Surrogate-model predictions for real and hypothetical materials (not calculations).

Zr₅Co₂Pd [I4/mcm] by ML-r2SCAN → mean sound velocity vm 2.0 km/s
Zn₅Cd₅Ni₆ [P4̄3n] by ML-r2SCAN → mean sound velocity vm 2.4 km/s